PtAgSc (space group No. 187) / ML-DFT-r2SCAN / lowest plasmon energy: 10.4 eV
Ca6Ni4Sb2Pd2Au (space group No. 156) / ML-DFT-r2SCAN / lowest plasmon energy: 11.5 eV
Ru2Ir3Ni6Fe5 (space group No. 123) / ML-DFT-r2SCAN / lowest plasmon energy: 19.1 eV
LuRh3Tm (space group No. 221) / ML-DFT-r2SCAN / lowest plasmon energy: 11.1 eV
Ga2PdSr (space group No. 62) / ML-DFT-r2SCAN / lowest plasmon energy: 12.3 eV
AgPt4Sc (space group No. 216) / ML-DFT-r2SCAN / lowest plasmon energy: 12.7 eV
AgSc4Sb2Te (space group No. 10) / ML-r2SCAN+rVV10 / lowest plasmon energy: 15.0 eV
SnGa4Zn4 (space group No. 12) / ML-DFT-r2SCAN / lowest plasmon energy: 13.1 eV
YMg3Rh8 (space group R3m) / ML-DFT-r2SCAN / lowest plasmon energy: 10.4 eV
Nb7Ge (space group No. 11) / ML-DFT-r2SCAN / lowest plasmon energy: 20.6 eV
Al4GaPt3Ca2 (space group No. 206) / ML-DFT-r2SCAN / lowest plasmon energy: 14.1 eV
SrNi4S8 (space group C2/m) / ML-r2SCAN+rVV10 / lowest plasmon energy: 19.1 eV
W5RhIr4 (space group P4/mmm) / ML-DFT-r2SCAN / lowest plasmon energy: 14.3 eV
PdIr14Ta (space group No. 65) / ML-DFT-r2SCAN / lowest plasmon energy: 15.0 eV
Ni2Be2ThCeGe4 (space group No. 139) / ML-DFT-r2SCAN / lowest plasmon energy: 16.2 eV
InPdPtMg (space group No. 160) / ML-DFT-r2SCAN / lowest plasmon energy: 13.0 eV